# A fitted model's guesses for real and hypothetical materials

| Crystal | Functional | Remark | Result |
|---|---|---|---|
| a-SiYOx (Si:Y = 97:3) | ML-DFT-r2SCAN | a learned potential made the glass | predicted gap with tail states 5.25 eV |
| amorphous Si74Rh26 oxide | ML-DFT-r2SCAN | a learned potential made the glass | predicted gap with tail states 3.30 eV |
| amorphous Si72Ta22Sc6 oxide | ML-DFT-HSE06 | a learned potential made the glass | predicted gap with tail states 5.25 eV |
| amorphous Sr56Si44 oxide | ML-DFT-r2SCAN | a learned potential made the glass | predicted gap with tail states 4.11 eV |
| amorphous Si91Al9 oxynitride with 38% N | ML-DFT-HSE06 | a learned potential made the glass | predicted gap with tail states 4.69 eV |
| amorphous tin-selenium (25 at.% Sn and 75 at.% Se) | ML-r²SCAN+D3 | a learned potential made the glass | predicted gap without tail states 1.26 eV |
| amorphous Si80Y20 oxide | ML-DFT-r2SCAN | a learned potential made the glass | predicted gap with tail states 4.82 eV |
| a-As–Sb–Te–Se (34 at.% As, 17 at.% Sb, 16 at.% Te and 33 at.% Se) | ML-r²SCAN+D3 | a learned potential made the glass | predicted gap without tail states 1.33 eV |
| amorphous Mg56Si44 oxynitride with 40% N | ML-DFT-r2SCAN | a learned potential made the glass | predicted gap with tail states 3.03 eV |
| amorphous S59Ta41 oxynitride with 16% N | ML-DFT-HSE06 | a learned potential made the glass | predicted gap with tail states 3.60 eV |
| amorphous Sb89Al9Ti2 oxide | ML-DFT-r2SCAN | a learned potential made the glass | predicted gap with tail states 2.41 eV |
| amorphous silicon aluminum lanthanum oxynitride (Si0.6Al0.25La0.15O1.265N0.357) | ML-DFT-r2SCAN | a learned potential made the glass | predicted gap with tail states 3.44 eV |
| amorphous As53S47 | ML-r²SCAN+D3 | a learned potential made the glass | predicted gap without tail states 1.85 eV |
| amorphous silicon aluminum oxynitride (Si0.94Al0.06O1.177N0.529) | ML-DFT-HSE06 | a learned potential made the glass | predicted gap with tail states 4.79 eV |
| amorphous silicon scandium magnesium oxynitride (Si0.7Sc0.15Mg0.15O1.269N0.337) | ML-DFT-HSE06 | a learned potential made the glass | predicted gap with tail states 4.52 eV |
| amorphous Sb18Ge14Te68 | ML-DFT-HSE06 | a learned potential made the glass | predicted gap without tail states 1.18 eV |
| amorphous Sb73Sr21Ta6 oxide | ML-DFT-r2SCAN | a learned potential made the glass | predicted gap with tail states 2.79 eV |
| amorphous Si67Sr18Nb9Mg6 oxide | ML-DFT-r2SCAN | a learned potential made the glass | predicted gap with tail states 3.61 eV |
| amorphous aluminum silicon oxynitride (Al0.71Si0.29O0.875N0.514) | ML-DFT-HSE06 | a learned potential made the glass | predicted gap with tail states 4.14 eV |
| a-Ga–Ge–Sb–Se (11 at.% Ga, 10 at.% Ge, 24 at.% Sb and 55 at.% Se) | ML-DFT-HSE06 | a learned potential made the glass | predicted gap without tail states 1.92 eV |
| a-La0.54Ti0.24Al0.22Ox | ML-DFT-r2SCAN | a learned potential made the glass | predicted gap with tail states 3.71 eV |
| amorphous Ge41Sb23Se36 | ML-r²SCAN+D3 | a learned potential made the glass | predicted gap without tail states 1.15 eV |
| amorphous Si0.77Al0.16Sc0.07O1.08N0.53 | ML-DFT-HSE06 | a learned potential made the glass | predicted gap with tail states 4.34 eV |
| amorphous strontium silicon oxynitride (Sr0.6Si0.4O0.744N0.437) | ML-DFT-r2SCAN | a learned potential made the glass | predicted gap with tail states 2.37 eV |
| a-Si0.43Sr0.33Ta0.24Ox | ML-DFT-r2SCAN | a learned potential made the glass | predicted gap with tail states 4.09 eV |
| a-Si0.66Sc0.28Sr0.06Ox | ML-DFT-HSE06 | a learned potential made the glass | predicted gap with tail states 5.65 eV |
| a-Si–Te–Se (16 at.% Si, 19 at.% Te and 65 at.% Se) | ML-r²SCAN+D3 | a learned potential made the glass | predicted gap without tail states 1.50 eV |
| a-Ge–As–S (13 at.% Ge, 7 at.% As and 80 at.% S) | ML-r²SCAN+D3 | a learned potential made the glass | predicted gap without tail states 2.40 eV |
| amorphous La63Sb37 oxynitride with 20% N | ML-DFT-r2SCAN | a learned potential made the glass | predicted gap with tail states 2.67 eV |
| amorphous Mg75Sr15Ti10 oxynitride with 7% N | ML-DFT-HSE06 | a learned potential made the glass | predicted gap with tail states 3.90 eV |
| a-Ga–Sb–Te–S (5 at.% Ga, 9 at.% Sb, 80 at.% Te and 6 at.% S) | ML-DFT-HSE06 | a learned potential made the glass | predicted gap without tail states 1.16 eV |
| amorphous Si56Mg44 oxynitride with 36% N | ML-DFT-r2SCAN | a learned potential made the glass | predicted gap with tail states 3.25 eV |